Crystal; Functional; Remark; Ideal work of separation [J m⁻²]
double-layer Ta3SiS6; ML-r²SCAN+rVV10; this method failed a lab check; 0.37
double-layer CrSnTe3; ML-r²SCAN+rVV10; this method failed a lab check; 0.33
double-layer Bi2S2Se; ML-r²SCAN+rVV10; this method failed a lab check; 0.28
double-layer MgIn2Te4; ML-r²SCAN+rVV10; this method failed a lab check; 0.24
double-layer ZnInGaTe4; ML-r²SCAN+rVV10; this method failed a lab check; 0.27
bilayer Ni3Sn2O5(OH)4 (group 185); ML-r²SCAN+rVV10; this method failed a lab check; 0.57
bilayer NbNi2Te3; ML-r²SCAN+rVV10; this method failed a lab check; 0.36
double-layer NbReTe4; ML-r²SCAN+rVV10; this method failed a lab check; 0.35
double-layer AgAlP2Se6; ML-r²SCAN+rVV10; this method failed a lab check; 0.26
double-layer AlAsS4; ML-r²SCAN+rVV10; this method failed a lab check; 0.22
double-layer NiAsS3; ML-r²SCAN+rVV10; this method failed a lab check; 0.30
bilayer Sb3GeTe6; ML-r²SCAN+rVV10; this method failed a lab check; 0.35
double-layer Sr3Fe2O5Br2; ML-r²SCAN+rVV10; this method failed a lab check; 0.32
double-layer TaGeTe3; ML-r²SCAN+rVV10; this method failed a lab check; 0.33
double-layer SrHI; ML-r²SCAN+rVV10; this method failed a lab check; 0.25
bilayer Nb2AgSe4; ML-r²SCAN+rVV10; this method failed a lab check; 0.41
double-layer TaNiTe5; ML-r²SCAN+rVV10; this method failed a lab check; 0.35
Mn2Te5 homobilayer (parent space group 15); ML-r²SCAN+rVV10; this method failed a lab check; 0.47
double-layer LuI3; ML-r²SCAN+rVV10; this method failed a lab check; 0.18
double-layer CdAlCl4; ML-r²SCAN+rVV10; this method failed a lab check; 0.17
double-layer Cr2SeS2; ML-r²SCAN+rVV10; this method failed a lab check; 0.34
double-layer Bi2S3; ML-r²SCAN+rVV10; this method failed a lab check; 0.27
double-layer ThTe2S; ML-r²SCAN+rVV10; this method failed a lab check; 0.33
double-layer VCl2; ML-r²SCAN+rVV10; this method failed a lab check; 0.20